Surrogate-model predictions

## I4/m Ti5Se4(110) on Fm-3m Ir(110)
ML-r2SCAN+rVV10 results
work of separation: 2.82 J/m²

## I4/mmm Sr2ZnN2(001) on I-42d CuAlSe2(110)
ML-r2SCAN+rVV10 results
work of separation: 0.93 J/m²

## rutile-type RuO2(110) on top of cubic Pd13Te3(100)
ML-r2SCAN+rVV10 results
work of separation: 2.04 J/m²

## tetragonal TiAlN2(001) [rock salt (100)] on top of rhombohedral Ba2NF(10-14)
ML-r2SCAN+rVV10 results
remark: this method failed a lab check: work of separation
work of separation: 1.61 J/m²

## monoclinic ZrTe3(10-1) on top of CsCl-type TiRe(110)
ML-r2SCAN+rVV10 results
work of separation: 2.73 J/m²

## Pd(111) on Ga2O3(11−20) (corundum structure)
ML-r2SCAN+rVV10 results
remark: this method failed a lab check: a work of adhesion's change between two substrates
work of separation: 1.49 J/m²

## B2 LiTl(100) on top of L12 ThRh3(100)
ML-r2SCAN+rVV10 results
work of separation: 3.04 J/m²

## I-42d AgGaTe2(110) on P42/mnm MgF2(100)
ML-r2SCAN+rVV10 results
work of separation: 0.33 J/m²